# Estimates from a network trained on simulations for known or invented materials

compound, symmetry, functional, result
CuAu₃Sb, Cmcm, ML-r²SCAN, "optical dielectric constant (real part, 633 nm) -12"
Ti₂HfO₆, C2/c, ML-r²SCAN, ε_0 − ε_∞ 23
BaAgAlSe3, P21/m, ML-r2SCAN+rVV10, C13 32 GPa
K₃Ge₂SnCl₉, P1̄, ML-r²SCAN, non-SOC r2SCAN band gap 2.8 eV
"Fd-3m Si(100) on Pmc21 AlInN2(010) [wurtzite (10-10)], fit 2", -, ML-r2SCAN+rVV10, interface dipole 0.9 eV
ZrKCsO₃, C2/c, ML-r²SCAN, VB1–VB2 splitting 0.05 eV
Rb3HIBr, P3m1, ML-r2SCAN+rVV10, formation energy per atom including spin-orbit coupling -1.3 eV per atom
CaTiN, P-6m2, ML-r²SCAN, "optical dielectric constant (real part, 633 nm) 1"
Fe₂TiGa₃P₆O₂₄, P1, ML-r2SCAN+U shifted to the HSE06 gap, long-wavelength refractive-index anisotropy 0.03
NbCoF₆, C2/c, ML-r2SCAN+U, phonon free energy F_ph(298 K) 12 meV/atom
MgBa₂Sr, P2/c, ML-r²SCAN, reflectivity (650 nm) 60 %
"Mg₂GeO₄ (110) (Fd3̄m) on a BaF₂ (111) (Fm3̄m) substrate, coincidence cell 3", -, ML-r2SCAN+rVV10, shortest interatomic distance across the interface 1.8 angstrom